ML-r2SCAN predicts that ordered Hf2Al0.25In0.75CN5 (P4/ncc) has a volume of 12.9 Å³ per atom.

ML-r²SCAN+rVV10 gives CdICl (Cmc2_1) a gap slope with pressure of -42 meV/GPa.